# Neural-network predictions for possibly hypothetical materials

CaI$_2$ in No. 61, (211) surface by ML-r2SCAN => ionisation energy 6.55 eV
K$_2$CdGeO$_4$ in No. 31, (010) surface by ML-r2SCAN => ionisation energy 4.07 eV
Cs$_3$Bi$_2$V$_3$O$_{12}$ in No. 15, (010) surface by ML-r2SCAN => ionisation energy 5.20 eV
Ba3NaMoO6F in P21, (102) surface by ML-r2SCAN => ionisation energy 4.21 eV